Approximate values: calculated results with some random noise added.

The entry for In on Ge's site next to P on Ge's site in diamond-cubic Ge (Fd-3m) records the approximate DFT-HSE06 binding energy (positive if they attract) (between neutral defects) as about 1.34 eV.
The value we adopt for the approximate r2SCAN+rVV10 with HSE06 band edges hole barrier from the lower sheet into the upper of Cu2WS4 on MoTe2 (remark: this method failed a lab check: barrier for holes) is about 1.1 eV.
Approximate r2SCAN+rVV10 with HSE06 band edges electron barrier from the lower sheet into the upper for the ZrSSe/PtSeS vdW heterojunction: -0.7 eV.
Density functional theory with approximate DFT-HSE06 puts the partition energy (inside In0.25Ga0.75As less inside GaAs) for Sb_As at the In$_{0.25}$Ga$_{0.75}$As/GaAs(001) interface (1.56×10¹⁴ cm⁻²) at about 0.10 eV.
In the case of V$_{\mathrm{Al}}$-Y$_{\mathrm{Al}}$ in sapphire (Al$_2$O$_3$) (remark: the host may rearrange around Y_Al–v_Al(+3); Y_Al–v_Al can rearrange into a lower defect; v_Al(+2) can rearrange into a lower defect; the host may rearrange around v_Al(+2); v_Al can rearrange into a lower defect), the binding energy (positive if they attract) (Y_Al(+1) + v_Al(+2) → Y_Al–v_Al(+3)) from approximate PBE0 is about 0.56 eV.
Method: approximate DFT-HSE06; property: partition energy (inside Al0.25Ga0.75N less inside GaN); structure: Sc in place of Al or Ga at the interface of Al0.25Ga0.75N on GaN(0001) (2.85×10¹⁴ per cm²); value: -0.02 eV.
Approximate DFT-r2SCAN puts the metastable transition level above valence band (+1/0) for Ge on Ga's site next to interstitial F in wurtzite GaN (P63mc) at -0.43 eV.
At the approximate r2SCAN+rVV10 with HSE06 band edges level, the hole barrier from the lower sheet into the upper for Mo0.75W0.25Se2 on WTeSe (remark: this method failed a lab check: barrier for holes) is 0.3 eV.
In the approximate r2SCAN+rVV10 description of a cubic TaN (100)/YNi$_2$ (100) stack, the work of separation is 2.26 J/m².
Applied to Ag migration by the interstitial mechanism in GaAs (F-43m, zinc-blende, charge +1), approximate DFT-HSE06 gives the migration barrier (in all three dimensions) as about 0.17 eV.
